Machine-learning estimates, not calculations

When the interface between Zn(0001) and Si-terminated W5Si3-type W5Si3(110) is calculated with estimated r2SCAN+rVV10 (remark: this method has passed no lab check, and failed one on pairs that react), the work of separation is 1.78 J/m².
We ran estimated r2SCAN+rVV10 on R3m InSe(0001) on P63/mmc MoSe2(0001) and found that its work of separation is 0.27 J/m².
When Pm-3m HfIr3(100) on Amm2 BaTiO3(100) is calculated with estimated r2SCAN+rVV10 (remark: this method failed a lab check: work of separation), the work of separation is 3.44 J/m².
We ran estimated r2SCAN+rVV10 on I41/amd Sn(100) on Fm-3m DyH2(111) and found that its work of separation is 1.38 J/m².